Task: estimate the ML-r2SCAN+U result for Sr2ZnTiO5 (Ima2).
Answer: longitudinal wave velocity 6.28 km/s

Q: What does ML-r2SCAN give for LaMo2Al4 (I4/mmm)?
A: The longitudinal wave velocity is 6.33 km/s.

Q: What does ML-r2SCAN give for La3AgZn2 (P4/mmm)?
A: The longitudinal wave velocity is 3.45 km/s.

Task: estimate the ML-r2SCAN+rVV10 result for Na2S8Au (I422).
Answer: longitudinal wave velocity 3.12 km/s

Task: estimate the ML-r2SCAN+rVV10 result for GaS2 (P1).
Answer: longitudinal wave velocity 3.91 km/s

Q: What does ML-r2SCAN give for SnTiAsF (P4/nmm)?
A: The longitudinal wave velocity is 3.99 km/s.

Q: What does ML-r2SCAN give for Y3Ni2Si2 (Pbcm)?
A: The longitudinal wave velocity is 5.44 km/s.

Task: estimate the ML-r2SCAN result for Ti15NbAl16Co3Mo5 (R-3m).
Answer: longitudinal wave velocity 7.10 km/s